compound  space group  system  functional  remark  result
Si0.76Al0.09Y0.08Sc0.07OxNy glass (N/(N+O) = 0.05)  -  -  an ML model of a learned potential  -  density 2.6 g/cm³
ordered Se2I0.4Br0.6  Iba2  -  ML-r2SCAN+rVV10  -  hole mass 3 m_e
BeP2 (beryllium diphosphide)  C2/c  (110) surface, from the bulk band edges  ML-HSE06  -  ionization energy 5.5 eV
Y5Al2Sb2  Cmce  -  ML-r2SCAN+rVV10  -  plasma frequency 1.3 eV
BaAuSbO3  P2_1/m  -  ML-r2SCAN+rVV10  -  mean electron effective mass 0.7 m_e
interface between YIr and GaSb (001)  -  -  ML-r2SCAN with HSE06 band edges  this method failed a lab check  electron barrier 0.1 eV
Ti3Al8Mo4  Pmma  neutral titanium monovacancy, under titanium-rich conditions  ML-r2SCAN  -  formation energy 1.9 eV
TiSi2N4  P-3m1  -  ML-r2SCAN  -  bulk modulus 104 GPa
Sc3SF7  P-421m  -  ML-r2SCAN  -  bulk modulus 107 GPa
AgCdInSe3  Cc  (010) surface  ML-r2SCAN+rVV10  -  ionization energy 5.8 eV
La2O3 (lanthanum sesquioxide)  Ia-3  chlorine substituting for oxygen, under the most favorable growth conditions for the defect  ML-r2SCAN with HSE06 band edges  further charges may be stable  formation energy with Fermi level in mid gap -0.1 eV
C2As3O6Cl  Cm  -  ML-r2SCAN+rVV10  -  mean electron effective mass 2.3 m_e
GaSb–InxAl1−xAs (x = 0.0625) heterointerface, coherently strained to (110)-oriented GaSb  -  -  ML-HSE06 + SOC  this method failed a lab check  electron barrier from the first layer into the second -0.2 eV
TbCoGaH  I222  (101) surface  an ML model of the study of adsorption in HSE06 (starting from r2SCAN's structures)  -  adsorption energy of O by HSE06 -1.4 eV
ordered K2.5Na0.5OCl  Amm2  -  ML-r2SCAN+rVV10  -  hole mass 2.3 m_e
Ta2N3  P-4m2  -  ML-r2SCAN-L  -  formation energy -1.2 eV/atom
Ca4MnTe4Se  I-4  (210) surface, from the bulk band edges  ML-HSE06  -  ionization energy 5.8 eV
WC (10-10) on a ThS2 (001) substrate  -  -  ML-r2SCAN+rVV10 with HSE06 band edges  this method failed a lab check  electron barrier 0.4 eV
SrGaO(BO3)  Pccn  -  ML-r2SCAN  without LO-TO splitting  highest zone-center phonon frequency 1395 cm-1
BaxSr1−xZrO3 (x = 0.5)–BiAlxSc1−xO3 (x = 0.5) heterointerface, coherently strained to (001)-oriented SrTiO3  -  -  an ML model of a dielectric-dependent hybrid + SOC  this method failed a lab check  hole barrier from the first layer into the second -1.2 eV
BiOCl (001) covered by Sb (0001)  -  -  ML-r2SCAN+rVV10 with HSE06 band edges  -  electron barrier 0.1 eV
Gd3Y6Tl3Cu8Pd2  P-62m  -  ML-r2SCAN  -  phonon-limited resistivity at 300 K 65 μΩ cm
Si0.48Y0.32Al0.2O1.74 glass  -  -  ML-r2SCAN  a learned potential made the glass  formation energy -3.3 eV/atom
SrNi4O9  P4/n  -  ML-PBEsol+U  -  static dielectric constant 11
AlSb–AlxGa1−xSb (x = 0.5625) heterointerface, coherently strained to (001)-oriented In0.25Ga0.75As  -  -  ML-HSE06 + SOC  this method failed a lab check  electron barrier from the first layer into the second 0.1 eV
ordered Rb0.5K0.5Al3O2N2  P-42_1m  -  ML-r2SCAN+rVV10  -  shear modulus 60 GPa
La0.47Te0.36In0.12Ti0.05O1.705 glass  -  -  ML-r2SCAN+rVV10  a learned potential made the glass  density 5.8 g/cm³
interface between VPt3 and N-terminated diamond (111)  -  -  ML-r2SCAN  -  interface energy 4.8 J/m²
CsIn13Sb8Te2As2P2  I-4m2  (001) surface  ML-r2SCAN  -  ionization energy 2.2 eV
HgZn3Si4As8  P-4  (111) surface  ML-r2SCAN  -  ionization energy 5.3 eV
CaY2FeNi2S7  Immm  -  ML-HSE06  -  estimated band gap 0.8 eV
InAs1−xPx (x = 0.8125)–In0.25Ga0.75As0.9375P0.0625 heterointerface, coherently strained to (110)-oriented In0.6875Ga0.3125P  -  -  ML-HSE06 + SOC  this method failed a lab check  hole barrier from the first layer into the second -0.2 eV